| crystal | symmetry | system | theory | result |
|---|---|---|---|---|
| orthorhombic Si$_2$N$_2$Te | Cmc2$_1$ | (110) face, from the bulk band edges | ML-DFT (r2SCAN) | IP 5.39 eV |
| tetragonal LaOBr (001)/monoclinic La$_2$Si$_2$O$_7$ (011) interface | - | - | ML-r2SCAN+rVV10 with HSE06 band edges | ΔE$_v$ (film relative to the substrate) -2.07 eV |